Calculated results with some random noise added

## β-silicon nitride, (Mg_Si–O_N) defect complex
approximate HSE06 hybrid DFT results
remark: the host may rearrange around Mg_Si–O_N(-3)
(-/3-) defect level above the top of the valence band: 5.57 eV

## monoclinic HfO2 (space group P21/c), Ba on Hf's site next to Ba on Hf's site
approximate HSE06 hybrid DFT results
remark: Ba_Hf–Ba_Hf(-2) has rearranged away from the named sites
(0/2-) defect level above the top of the valence band: 2.04 eV